Machine-learning estimates (not first-principles results):

[ML-HSE06 hybrid DFT] K2Na3TlO4 in Pnnm: predicted band gap = 2.7 eV